{"compound": "PbUO4", "space_group": "Pbcm", "system": "interstitial H atom (H(i))", "method": "ML-HSE06", "remark": "further charges may be stable", "trap level Et − Ev (0/1+) [eV]": 1.62}
{"compound": "PtS(1 2 1) slab", "space_group": "P4_2/m", "method": "ML-r²SCAN+rVV10", "VBM depth below vacuum [eV]": 5.68}
{"compound": "LaRhPtP2(1 1 2) slab", "space_group": "P4/nmm", "method": "ML-r2SCAN", "WF [eV]": 3.93}
{"compound": "Zn2Sn2Sb3As", "space_group": "C2", "system": "Ag on Zn's site", "method": "an ML model of the study of a defect (r²SCAN+rVV10, against HSE06's band edges)", "remark": "further charges may be stable", "E_f(defect) at EF = (EV + EC)/2 for the most favorable chemical potentials [eV]": 0.50}
{"compound": "a-Te-Sb-Ge-Se (31 at.% Sb, 18 at.% Ge and 11 at.% Se, balance Te)", "method": "ML-r2SCAN", "remark": "a learned potential made the glass", "static relative permittivity": 39.3}
{"compound": "MoF3", "space_group": "R32", "method": "ML-r²SCAN+U", "remark": "without LO-TO splitting", "highest phonon wavenumber at q = 0 (without LO–TO splitting) [cm⁻¹]": 586}
{"compound": "Fm-3m Au(110) on Pn-3m SiC2N4(111)", "method": "ML-r²SCAN+rVV10", "remark": "this method failed a lab check", "work of separation W_sep [J/m²]": 0.92}
{"compound": "amorphous SiO2/HfO2 with a mixed-oxide dipole layer (50% Eu, 50% Sc)", "method": "ML-r2SCAN", "remark": "a learned potential made the glass; this method failed a lab check; the HfO2 is largely crystalline", "ΔVT [V]": -0.275}
{"compound": "ThNCl in bilayer form", "method": "ML-r²SCAN+rVV10", "remark": "this method failed a lab check", "ideal work of separation [J/m²]": 0.422}
{"compound": "Al", "space_group": "P63/mmc", "system": "(10-10) surface", "method": "ML-r²SCAN+D4", "WF [eV]": 4.17}
{"compound": "Bi2SiO5(110) [Cmc2_1]/TlCl(110) [Pm-3m] junction, fit 2", "method": "ML-r²SCAN+rVV10", "remark": "this method failed a lab check", "work of separation W_sep [J/m²]": 0.67}
{"compound": "Ga5Si2BiO13", "space_group": "I4cm", "method": "ML-r²SCANh", "remark": "without LO-TO splitting", "highest phonon wavenumber at q = 0 (without LO–TO splitting) [cm⁻¹]": 1056}
{"compound": "CaNiAl4", "space_group": "Pmma", "method": "ML-r²SCAN, quasi-harmonic to first order", "αV/3 at 300 K (r2SCAN) [×10⁻⁶ K⁻¹]": 12.6}
{"compound": "amorphous As82La18 oxynitride with 40% N", "method": "ML-r2SCAN", "remark": "a learned potential made the glass", "ΔEf [eV atom⁻¹]": -1.51}
{"compound": "Na4CdFe2SnO8", "space_group": "C2/m", "method": "ML-r2SCAN", "E_form [eV atom⁻¹]": -1.74}